Predictions of a model fitted to DFT for known or invented materials:

At the ML-hybrid DFT (HSE06) level, the (010) surface of Li3NbO4 in C2/m (from the bulk band edges) shows an ionization energy of 7.20 eV.
At the ML-r2SCAN+U level, the (1 1 $\bar{1}$) face of platinum pyrophosphate (PtP$_{2}$O$_{7}$) in P2$_{1}$/c (from the bulk band edges) shows an ionization energy of 8.36 eV.
According to ML-hybrid DFT (HSE06), the CaKRb$_{2}$F$_{5}$(1 0 5) surface in P4/mmm (from the bulk band edges) has an ionization energy of 7.74 eV.
According to ML-hybrid DFT (HSE06), the antifluorite lithium oxide(3 3 1) surface (from the bulk band edges) has an ionization energy of 5.49 eV.
At the ML-r2SCAN+rVV10 level, the (110) surface of Na5TaWS8 in P-4 (from the bulk band edges) shows an ionization energy of 5.25 eV.
According to ML-hybrid DFT (HSE06), the Y$_{2}$GeO$_{4}$(3 1 1) surface in Fd$\bar{3}$m (from the bulk band edges) has an ionization energy of 4.39 eV.
At the ML-hybrid DFT (HSE06) level, the (001) surface of GaS2 in P21/c (from the bulk band edges) shows an ionization energy of 6.37 eV.
According to ML-hybrid DFT (HSE06), the (011) surface of Li2SiTe3 in P21/c (from the bulk band edges) has an ionization energy of 5.31 eV.
According to ML-DFT (r2SCAN), the (301) surface of Li2SrGeSe4 in I-42m (from the bulk band edges) has an ionization energy of 5.38 eV.
According to ML-DFT (r2SCAN), the Ta$_{2}$Ba$_{3}$O$_{8}$(0 0 1) surface in C2/c (from the bulk band edges) has an ionization energy of 5.32 eV.
According to ML-hybrid DFT (HSE06), the RbF·2H$_{2}$O(2 1 1) surface in Pmc2$_{1}$ (from the bulk band edges) has an ionization energy of 7.63 eV.
According to ML-r2SCAN+rVV10, the Bi$_{3}$Ba$_{7}$KTe$_{3}$(0001) surface in R3 (from the bulk band edges) has an ionization energy of 2.57 eV.
According to ML-hybrid DFT (HSE06), the (10-11) surface of Na2NbI6 in R-3 (from the bulk band edges) has an ionization energy of 6.25 eV.
According to ML-DFT (r2SCAN), the Bi$_{2}$BaSi$_{2}$O$_{7}$F$_{2}$(0 1 0) surface in P$\bar{1}$ (from the bulk band edges) has an ionization energy of 6.46 eV.
According to ML-hybrid DFT (HSE06), the (0 0 1) face of zirconia (ZrO$_{2}$) in P2$_{1}$/c (from the bulk band edges) has an ionization energy of 8.32 eV.
According to ML-hybrid DFT (HSE06), the (10-1) surface of SrAsO3 in P21/m (from the bulk band edges) has an ionization energy of 6.55 eV.
According to ML-hybrid DFT (HSE06), the C$_{5}$H$_{7}$N$_{3}$S(0 1 1) surface in P2$_{1}$/c (from the bulk band edges) has an ionization energy of 5.98 eV.
According to ML-hybrid DFT (HSE06), the In$_{2}$BiKCl$_{6}$(10$\bar{1}$7) surface in R3 (from the bulk band edges) has an ionization energy of 6.33 eV.
According to ML-DFT (r2SCAN), the (1 0 0) face of arsenic dioxide (AsO$_{2}$) in C2/c (from the bulk band edges) has an ionization energy of 7.05 eV.
According to ML-r2SCAN+rVV10, the (110) surface of Rb3BAs2 in C2/c (from the bulk band edges) has an ionization energy of 3.00 eV.
At the ML-hybrid DFT (HSE06) level, the (1 3 $\bar{2}$) face of beryllium metaphosphate (BeP$_{2}$O$_{6}$) in C2/m (from the bulk band edges) shows an ionization energy of 10.74 eV.
According to ML-DFT (r2SCAN), the La$_{2}$TeF$_{4}$(10$\bar{1}$1) surface in R$\bar{3}$m (from the bulk band edges) has an ionization energy of 4.79 eV.
At the ML-r2SCAN+U level, the K$_{2}$Ni$_{2}$S$_{3}$O$_{12}$(1 1 0) surface in P2$_{1}$3 (from the bulk band edges) shows an ionization energy of 7.34 eV.
According to ML-hybrid DFT (HSE06), the OsFr$_{2}$O$_{2}$F$_{4}$(0 0 1) surface in C2/m (from the bulk band edges) has an ionization energy of 5.80 eV.
According to ML-hybrid DFT (HSE06), the V$_{7}$MnCa$_{12}$O$_{32}$(1 $\bar{1}$ 0) surface in P1 (from the bulk band edges) has an ionization energy of 6.89 eV.
According to ML-r2SCAN+rVV10, the C$_{8}$H$_{5}$N$_{4}$NaO$_{4}$(1 0 0) surface in P$\bar{1}$ (from the bulk band edges) has an ionization energy of 6.17 eV.
According to ML-hybrid DFT (HSE06), a (100) slab of KMnO₄ (potassium manganese oxide) in Pnma, #62 (from the bulk band edges) has an ionization energy of 8.03 eV.
At the ML-r2SCAN+rVV10 level, the (111) surface of Cs2SrCaSb2 in P-4m2 (from the bulk band edges) shows an ionization energy of 2.99 eV.
According to ML-r2SCAN+rVV10, the InGa$_{3}$B$_{4}$O$_{12}$(31$\bar{4}$2) surface in R$\bar{3}$ (from the bulk band edges) has an ionization energy of 8.26 eV.
At the ML-hybrid DFT (HSE06) level, the MoYN$_{3}$(1 1 2) surface in C2/c (from the bulk band edges) shows an ionization energy of 6.41 eV.
At the ML-DFT (r2SCAN) level, the CrBa$_{3}$O$_{6}$(1 0 $\bar{1}$) surface in P2$_{1}$/c (from the bulk band edges) shows an ionization energy of 4.79 eV.
At the ML-r2SCAN+U level, the MgCuW$_{2}$O$_{6}$(1 0 $\bar{2}$) surface in P$\bar{1}$ (from the bulk band edges) shows an ionization energy of 4.99 eV.